| compound | functional | remark | ΔE_form [eV atom⁻¹] |
|---|---|---|---|
| melt-quenched amorphous Hf0.61Si0.39O0.255N1.163 | ML-r2SCAN+rVV10 | a learned potential made the glass | -1.80 |
| a-Co82Zr8B6Fe4 | ML-r²SCAN | a learned potential made the glass | 0.03 |
| melt-quenched amorphous 63.5HfO2-30.7TiO2-5.8P2O5 (mol%) | ML-r2SCAN+rVV10 | a learned potential made the glass | -3.46 |
| a-Zr78Na15Ti4B3 | ML-r²SCAN | a learned potential made the glass | 0.21 |